Estimates for ideal, clean interfaces

With ML-estimated r2SCAN+rVV10, we obtain for Pm-3m ScPt3(111) on P21/c MoO2(010) a work of separation of 2.3 J/m2.

With ML-estimated r2SCAN+rVV10, we obtain for Tb(0001)/ZrNi3(0001) a work of separation of 3.49 J/m2.

Calculations on Pm-3m CsBr(110) on I41/amd TiO2(101) with ML-estimated r2SCAN+rVV10 yield a work of separation of 0.37 J/m2.

Calculations on R32 Ni3S2(21-31) on Pnnm CuSe2(010) with ML-estimated r2SCAN+rVV10 yield a work of separation of 0.47 J/m2.